Zr<sub>2</sub>Si(211) (I4/mcm) on a Pd<sub>7</sub>Se<sub>2</sub>(10-1) (P2<sub>1</sub>/c) substrate
functional: ML-r²SCAN+rVV10
remark: this method failed a lab check
ideal work of separation (W<sub>sep</sub>): 3.9 J/m²

MgNaPS<sub>4</sub> (#82)
functional: ML-r²SCAN+rVV10
remark: without LO-TO splitting
ω<sub>max</sub>(Γ): 542 cm^-1

NaKGeF<sub>6</sub> (#62)
functional: ML-r²SCAN
static dielectric constant: 5.3

junction between Si and Si<sub>0.3125</sub>Ge<sub>0.625</sub>Sn<sub>0.0625</sub>, strained to Si<sub>0.5</sub>Ge<sub>0.5</sub> (001)
functional: ML-HSE06 + SOC
remark: this method failed a lab check
VBO (Si relative to Si<sub>0.3125</sub>Ge<sub>0.625</sub>Sn<sub>0.0625</sub>): -0.6 eV

a-Hf<sub>0.93</sub>Lu<sub>0.07</sub>O<sub>0.69</sub>N<sub>0.85</sub>
functional: ML-r²SCAN
remark: a learned potential made the glass
DC dielectric constant: 25

Sc<sub>2</sub>Sr<sub>2</sub>BaO<sub>6</sub> (#139)
functional: ML-r²SCAN
bulk modulus K: 108 GPa

RhNb<sub>2</sub>Si<sub>2</sub> (#127)
functional: ML-r²SCAN
G: 115 GPa

Y12Fe6Ga (Im-3), (301) surface
functional: ML-r²SCAN
workfunction: 3.1 eV

ZrVSi/Si(111) Schottky contact
functional: ML-r²SCAN with HSE06 band edges
remark: this method failed a lab check
electron injection barrier: 0.4 eV

ordered Sr<sub>0.5</sub>Ba<sub>0.5</sub>F<sub>2</sub> (#109)
functional: ML-r²SCAN+U
remark: without LO-TO splitting
ω<sub>max</sub>(Γ): 352 cm^-1

junction between BaZrO<sub>3</sub> and KNbO<sub>3</sub>, strained to PbZr<sub>0.75</sub>Sn<sub>0.25</sub>O<sub>3</sub> (001)
functional: an ML model of a dielectric-dependent hybrid + SOC
remark: this method failed a lab check
CBO (KNbO<sub>3</sub> relative to BaZrO<sub>3</sub>): -2.1 eV

Th<sub>3</sub>Y<sub>2</sub>N<sub>6</sub> (#12)
functional: ML-HSE06
estimated band gap: 2.0 eV

Mn<sub>3</sub>Mg<sub>6</sub>Hf<sub>5</sub>C<sub>2</sub> (#65)
functional: ML-r²SCAN
estimated band gap: 0.0 eV

MgBaO<sub>2</sub> (#62), T = 300 K
functional: ML-r²SCAN
κ<sub>lat</sub> without phonon-isotope scattering: 5 W/(m K)

Al3Sc(111) on HfC(110) (rock salt structure)
functional: ML-r²SCAN+rVV10
remark: this method failed a lab check
separation work: 3.9 J/m²

Al<sub>3</sub>AuHf<sub>2</sub> (#166)
functional: ML-r²SCAN
Drude plasma frequency: 3.7 eV

junction between BaSnO<sub>3</sub> and PbZr<sub>0.5</sub>Ti<sub>0.5</sub>O<sub>3</sub>, strained to LaScO<sub>3</sub> (001)
functional: an ML model of a dielectric-dependent hybrid + SOC
remark: this method failed a lab check
VBO (BaSnO<sub>3</sub> relative to PbZr<sub>0.5</sub>Ti<sub>0.5</sub>O<sub>3</sub>): -1.5 eV

a-HfO<sub>2</sub>–TiO<sub>2</sub>–BaO (54 mol% HfO<sub>2</sub>, 24 mol% TiO<sub>2</sub>, 22 mol% BaO)
functional: ML-r²SCAN with HSE06's shift
remark: a learned potential made the glass; this method failed a lab check
estimated band gap energy by the Tauc method: 4.6 eV

RuS<sub>2</sub> (ruthenium disulphide) (#136), neutral S monovacancy (VS), S-rich
functional: ML-r²SCAN
E<sub>f</sub>: 3.4 eV

triclinic BaCaSn₃O₈ (P-1, #2)
functional: ML-r²SCAN+rVV10
bulk modulus K: 99 GPa

Rb<sub>2</sub>PbCl<sub>6</sub>(111) (Fm-3m)/YOF(0001) (R-3m) stack
functional: ML-r²SCAN+rVV10 with HSE06 band edges
VBO (Rb<sub>2</sub>PbCl<sub>6</sub> relative to YOF): -0.9 eV

AgYSrP<sub>3</sub> (#122)
functional: ML-r²SCAN
G: 35 GPa

YZn3N3 (P63/mmc), Al on Zn's site
functional: ML-HSE06
remark: further charges may be stable
(0/+1) thermodynamic transition level above the valence band edge: 1.8 eV

LaInO3 (R-3c)
functional: ML-r²SCANh
high-frequency dielectric constant ε<sub>∞</sub>: 4.3

ScAlN<sub>2</sub>(110) (Pmc2<sub>1</sub>) [wurtzite (10-10)] on a GaF<sub>3</sub>(10-14) (R-3c) substrate
functional: ML-r²SCAN+rVV10
remark: this method failed a lab check
ideal work of separation (W<sub>sep</sub>): 2.4 J/m²

CuZn(110) on ZrO2(001) (tetragonal zirconia structure)
functional: ML-r²SCAN+rVV10 with HSE06 band edges
electron injection barrier: 1.1 eV

CdS0.75Te0.25/In0.5Al0.5As0.875Sb0.125 on InAs0.875Sb0.125(001)
functional: ML-HSE06 + SOC
remark: this method failed a lab check
VBO (CdS<sub>0.75</sub>Te<sub>0.25</sub> relative to In<sub>0.5</sub>Al<sub>0.5</sub>As<sub>0.875</sub>Sb<sub>0.125</sub>): -0.7 eV

monolayer α-In2Se3 (tetrahedral In down) on Al(100)
functional: ML-r²SCAN+rVV10
work of separation without relaxation: 0.3 J/m²

amorphous Si48La34Al18 oxide
functional: ML-r²SCAN+rVV10
remark: a learned potential made the glass
density: 4.1 g/cc

GaTi<sub>2</sub>N MAX phase, Ti–Ga antisite pair, charge: 0
functional: ML-r²SCAN
energy required to interchange two atoms on nearby lattice sites: 3.7 eV

chromium in nickel at 450 K
functional: ML-r²SCAN
Gibbs free energy of grain boundary segregation: -0.2 eV

Ca<sub>2</sub>Li<sub>4</sub>GeS<sub>4</sub>O<sub>2</sub> (#12), (100) facet, from the bulk band edges
functional: ML-HSE06
IP: 5.7 eV